Output of a DFT surrogate for possibly hypothetical materials (not calculations).

Within ML-HSE06 with spin–orbit coupling, a Ga0.5Al0.5N/Ga0.6875In0.3125N heterostructure grown on Al0.1875Ga0.8125N(10−10) (remark: this method failed a lab check) is found to have a barrier height for holes going from Al0.5Ga0.5N to In0.3125Ga0.6875N of -0.7 eV.
an AlSb0.625As0.375/ZnTe0.0625Se0.9375 heterostructure grown on InP(001) was studied in ML-HSE06 with spin–orbit coupling (remark: this method failed a lab check), where its barrier height for holes going from AlAs0.375Sb0.625 to ZnSe0.9375Te0.0625 equals 0.9 eV.
AlN/In0.125Al0.5Ga0.375N on ZnO(0001) was studied in ML-HSE06 with spin–orbit coupling (remark: this method failed a lab check), where its barrier height for holes going from AlN to In0.125Al0.5Ga0.375N equals -0.2 eV.
a Cd0.625Zn0.375Se/CdTe0.125S0.875 heterostructure grown on Zn0.625Cd0.375Se(001) was studied in ML-HSE06 with spin–orbit coupling (remark: this method failed a lab check), where its barrier height for holes going from Zn0.375Cd0.625Se to CdS0.875Te0.125 equals 0.1 eV.
In0.125Ga0.875As/ZnS0.25Se0.75 on In0.125Al0.875As(001) was studied in ML-HSE06 with spin–orbit coupling (remark: this method failed a lab check), where its barrier height for holes going from In0.125Ga0.875As to ZnS0.25Se0.75 equals 0.9 eV.
an Al0.125In0.875As/AlSb heterostructure grown on InP(001) was studied in ML-HSE06 with spin–orbit coupling (remark: this method failed a lab check), where its barrier height for holes going from In0.875Al0.125As to AlSb equals -0.4 eV.
Within ML-HSE06 with spin–orbit coupling, an In0.25Al0.5625Ga0.1875As/Al0.5In0.5As heterostructure grown on GaAs(001) (remark: this method failed a lab check) is found to have a barrier height for holes going from In0.25Al0.5625Ga0.1875As to In0.5Al0.5As of -0.1 eV.
Within ML-HSE06 with spin–orbit coupling, a CdSe0.0625S0.9375/Hg0.375Zn0.625S0.25Se0.75 heterostructure grown on Al0.3125Ga0.6875Sb(001) (remark: this method failed a lab check) is found to have a barrier height for holes going from CdS0.9375Se0.0625 to Hg0.375Zn0.625S0.25Se0.75 of -0.6 eV.
an AlSb0.375P0.625/Al0.625Ga0.375As0.75Sb0.25 heterostructure grown on In0.8125Ga0.1875P(001) was studied in ML-HSE06 with spin–orbit coupling (remark: this method failed a lab check), where its barrier height for holes going from AlP0.625Sb0.375 to Al0.625Ga0.375As0.75Sb0.25 equals -0.1 eV.
Within ML-HSE06 with spin–orbit coupling, a Ga0.5In0.5As/In0.25Ga0.75As0.875Sb0.125 heterostructure grown on In0.1875Al0.8125P(110) (remark: this method failed a lab check) is found to have a barrier height for holes going from In0.5Ga0.5As to In0.25Ga0.75As0.875Sb0.125 of -0.1 eV.
Within ML-HSE06 with spin–orbit coupling, a Cd0.8125Hg0.1875Se/InP heterostructure grown on GaP(001) (remark: this method failed a lab check) is found to have a barrier height for holes going from Hg0.1875Cd0.8125Se to InP of -0.1 eV.
a Ga0.1875In0.8125As/In0.125Al0.875As0.625Sb0.375 heterostructure grown on InAs0.5P0.5(001) was studied in ML-HSE06 with spin–orbit coupling (remark: this method failed a lab check), where its barrier height for holes going from In0.8125Ga0.1875As to In0.125Al0.875As0.625Sb0.375 equals 0.0 eV.
a CdSe0.1875S0.8125/InP0.9375As0.0625 heterostructure grown on InP(001) was studied in ML-HSE06 with spin–orbit coupling (remark: this method failed a lab check), where its barrier height for holes going from CdS0.8125Se0.1875 to InAs0.0625P0.9375 equals -0.8 eV.
Al0.625Ga0.375As/In0.875Ga0.125P on GaAs(001) was studied in ML-HSE06 with spin–orbit coupling (remark: this method failed a lab check), where its barrier height for holes going from Al0.625Ga0.375As to In0.875Ga0.125P equals 0.0 eV.
a Ga0.75In0.25As/In0.3125Al0.5625Ga0.125P heterostructure grown on GaAs(001) was studied in ML-HSE06 with spin–orbit coupling (remark: this method failed a lab check), where its barrier height for holes going from In0.25Ga0.75As to In0.3125Al0.5625Ga0.125P equals 0.8 eV.
a ZnTe0.4375S0.5625/Al0.375In0.625P heterostructure grown on Ge(001) was studied in ML-HSE06 with spin–orbit coupling (remark: this method failed a lab check), where its barrier height for holes going from ZnS0.5625Te0.4375 to In0.625Al0.375P equals 0.2 eV.
Within ML-HSE06 with spin–orbit coupling, GaAs0.875Sb0.125/Si on GaAs(001) (remark: this method failed a lab check) is found to have a barrier height for holes going from GaAs0.875Sb0.125 to Si of 0.3 eV.
Within ML-HSE06 with spin–orbit coupling, an Al0.875In0.125P/In0.0625Al0.625Ga0.3125As heterostructure grown on In0.3125Al0.6875P(001) (remark: this method failed a lab check) is found to have a barrier height for holes going from In0.125Al0.875P to In0.0625Al0.625Ga0.3125As of -0.7 eV.
a GaSb/CdTe heterostructure grown on Ge(110) was studied in ML-HSE06 with spin–orbit coupling (remark: this method failed a lab check), where its barrier height for holes going from GaSb to CdTe equals 0.6 eV.
an In0.25Ga0.75As0.75Sb0.25/GaP0.5As0.5 heterostructure grown on GaAs(001) was studied in ML-HSE06 with spin–orbit coupling (remark: this method failed a lab check), where its barrier height for holes going from In0.25Ga0.75As0.75Sb0.25 to GaAs0.5P0.5 equals 0.6 eV.
an In0.3125Al0.6875As0.6875Sb0.3125/In0.0625Al0.875Ga0.0625Sb heterostructure grown on AlSb(001) was studied in ML-HSE06 with spin–orbit coupling (remark: this method failed a lab check), where its barrier height for holes going from In0.3125Al0.6875As0.6875Sb0.3125 to In0.0625Al0.875Ga0.0625Sb equals -0.1 eV.
an InP/Mg0.5Zn0.5Se heterostructure grown on InP(001) was studied in ML-HSE06 with spin–orbit coupling (remark: this method failed a lab check), where its barrier height for holes going from InP to Zn0.5Mg0.5Se equals 0.8 eV.
Within ML-HSE06 with spin–orbit coupling, InAs0.375P0.625/Al0.4375Ga0.5625As0.5Sb0.5 on GaSb(001) (remark: this method failed a lab check) is found to have a barrier height for holes going from InAs0.375P0.625 to Al0.4375Ga0.5625As0.5Sb0.5 of -0.4 eV.
Within ML-HSE06 with spin–orbit coupling, an In0.5625Al0.25Ga0.1875As/In0.4375Al0.125Ga0.4375As heterostructure grown on GaSb(001) (remark: this method failed a lab check) is found to have a barrier height for holes going from In0.5625Al0.25Ga0.1875As to In0.4375Al0.125Ga0.4375As of -0.1 eV.